According to ML-r2SCAN+rVV10, Rb2Ba6Mg3SCl22 [I4/mmm] (remark: without LO-TO splitting) has an ω_max(Γ) of 387 1/cm.